Estimated by a model fitted to DFT

ML-predicted r2SCAN+rVV10 predicts that a Ru(0001) coating on LaAlO3(11−20) (rhombohedral perovskite structure) (remark: this method failed a lab check: a work of adhesion's change between two substrates) has a work of separation of 1.46 J m⁻².